formula; space group; functional; result
Li4Be3(AsO4)3Cl; P-43n; ML-r2SCAN; hole mass 16.8 mₑ
orthorhombic Ba3AlO3NH2; Cmce; ML-r2SCAN+rVV10, averaged at 300 K; direction-averaged hole mass 3.09 mₑ
trigonal TlTaMoO6; P-31c; ML-r2SCAN+U; hole mass 0.73 mₑ
monoclinic Zn8Cd12Te5Se15; Cm; ML-r2SCAN+rVV10; hole mass 0.62 mₑ
GdYBr6; R3; ML-r2SCAN+rVV10; hole mass 2.05 mₑ
tetragonal Ba2SrZr2O7; I4/mmm; ML-r2SCAN; hole mass 2.77 mₑ
orthorhombic Rb2Tl2SnGeS6; Pnma; ML-r2SCAN+rVV10; hole mass 1.43 mₑ
monoclinic Mg2MoO4(SeO3); P2_1; ML-r2SCAN; hole mass 9.3 mₑ
rhombohedral PbAuF5; R3m; ML-r2SCAN; hole mass 3.17 mₑ
orthorhombic MgCa2Cd2Te5; Pccn; ML-r2SCAN+rVV10; hole mass 0.73 mₑ
tetragonal Ba3SrCl8; I4/mmm; ML-r2SCAN+rVV10; hole mass 2.13 mₑ
triclinic C8H5CuN7O2; P-1; ML-r2SCAN+rVV10; hole mass 12.1 mₑ